the In₀.₃₇₅Al₀.₆₂₅As₀.₆₈₇₅Sb₀.₃₁₂₅/CdS interface (substrate: InP(110)) was studied in ML-HSE06 + spin-orbit coupling (remark: this method failed a lab check), where its barrier height for electrons going from In₀.₃₇₅Al₀.₆₂₅As₀.₆₈₇₅Sb₀.₃₁₂₅ to CdS equals -0.83 eV.
Within ML-HSE06 + spin-orbit coupling, the In₀.₀₆₂₅Ga₀.₉₃₇₅As/Zn₀.₅Cd₀.₃₁₂₅Mg₀.₁₈₇₅Te interface (substrate: Zn₀.₅₆₂₅Cd₀.₄₃₇₅Se(001)) (remark: this method failed a lab check) is found to have a barrier height for electrons going from In₀.₀₆₂₅Ga₀.₉₃₇₅As to Zn₀.₅Cd₀.₃₁₂₅Mg₀.₁₈₇₅Te of 0.91 eV.
the Hg₀.₁₂₅Zn₀.₆₈₇₅Cd₀.₁₈₇₅S/In₀.₃₇₅Al₀.₆₂₅P interface (substrate: In₀.₁₂₅Ga₀.₈₇₅As(001)) was studied in ML-HSE06 + spin-orbit coupling (remark: this method failed a lab check), where its barrier height for electrons going from Hg₀.₁₂₅Zn₀.₆₈₇₅Cd₀.₁₈₇₅S to In₀.₃₇₅Al₀.₆₂₅P equals 0.34 eV.
Within ML-HSE06 + spin-orbit coupling, the Si₀.₉₀₆₂₅Sn₀.₀₉₃₇₅/Si₀.₇₈₁₂₅Ge₀.₂₁₈₇₅ interface (substrate: Si₀.₇₅Ge₀.₂₅(110)) (remark: this method failed a lab check) is found to have a barrier height for electrons going from Si₀.₉₀₆₂₅Sn₀.₀₉₃₇₅ to Si₀.₇₈₁₂₅Ge₀.₂₁₈₇₅ of 0.13 eV.